Rough figures, taken from calculations and perturbed at random.

Checked the approximate HSE06+SOC E_seg (bulk → site) for an amorphous Ti₀.₅₀Ge₀.₅₀ contact on Ge (sample 1) with As in place of the Ge atom at site 3 in the film (adjacent to 5 Ti and 2 Ge) and got -1.2 eV.
If approximate HSE06+SOC is used for Ga for Si in the film (site 1, with 2 Ti and 2 Si as neighbours) at a contact of amorphous Ti0.50Si0.50 on Si, wide sample 9, the resulting E_seg (bulk → site) is -1.49 eV.
System: B for Si in plane 2 (site 2, with 4 Si as neighbours) at a contact of amorphous Hf0.50Si0.50 on Si, sample 1; functional: approximate HSE06+SOC; E_seg (bulk → site): about -0.87 eV.
Q: What is the approximate HSE06+SOC E_seg (bulk → site) for P_Si in the film at the a-Ti₀.₅₀Si₀.₅₀/Si interface (wide sample 9, site 1, coordination: 2 Ti, 2 Si)? A: -1.0 eV.
Based on approximate HSE06+SOC, the E_seg (bulk → site) for the Ga-on-Si substitution with 1 Ti, 2 Ge and 2 Si neighbours at the a-Ti₀.₅₀(Si,Ge)0.50-on-Si₀.₅Ge₀.₅ contact (layer 2, site 2, sample 2) is estimated at about -1.35 eV.
We consider S for Si in plane 3 (site 1, with 4 Si as neighbours) at a contact of amorphous Ti0.50Si0.50 on Si, wide sample 7, for which the approximate r2SCAN (VASP, unrelaxed) E_seg (bulk → site) is about -1.0 eV.
The approximate r2SCAN (VASP, relaxed) data give the E_seg (bulk → site) for As for Si in the film (site 13, with 6 Ti and 1 Si as neighbours) at a contact of amorphous Ti0.50Si0.50 on Si, sample 8 as -1.04 eV.
The E_seg (bulk → site) obtained with approximate r2SCAN (VASP, relaxed, spin orbit: False) for In substituting for Si in plane 3 (site 1, 4 Si neighbors) at the a-Ti₀.₅₀Si₀.₅₀/Si interface, sample 3 is about -1.18 eV.
The short answer is that the approximate HSE06+SOC E_seg (bulk → site) for the P-for-Si substitution in layer 1 of wide a-Ti₀.₅₀Si₀.₅₀/Si interface sample 9 (site 2, NN: 1 Ti + 4 Si) is about -1.2 eV.
